trigonal SrGeTeO6(0001)/cubic Xe(111) | ML-r2SCAN+rVV10 with HSE06 band edges | valence band discontinuity ΔEv (positive if higher in SrGeTeO6): 2.0 eV
SrV4 [P1] | ML-r2SCAN | incompressibility: 54 GPa
Sr6Al12Sb3P10N3 [P42/nmc], (211) surface | ML-r2SCAN+rVV10 | specific surface energy: 1.0 J/m²
single-layer PtTe2/Sb(0001) | ML-r2SCAN+rVV10 | work per unit area to rigidly separate the interface: 0.3 J/m²